Machine-learning estimates, not calculations

Within ML-estimated r2SCAN+rVV10, a tetragonal Mo5Si3(101)/tetragonal MnF2(100) junction (remark: this method failed a lab check: work of separation) is found to have a work of separation of 1.25 J/m².
Ta(110) bonded to CoSi(110) was studied in ML-estimated r2SCAN+rVV10 (remark: this method has passed no lab check, and failed one on pairs that react), where its work of separation equals 4.2 J/m².
a hexagonal WN(0001)/cubic Mg2Sn(110) junction was studied in ML-estimated r2SCAN+rVV10 (remark: this method failed a lab check: work of separation), where its work of separation equals 2.89 J/m².
a hexagonal MoP(10-10)/hexagonal TaS2(0001) junction was studied in ML-estimated r2SCAN+rVV10, where its work of separation equals 0.58 J/m².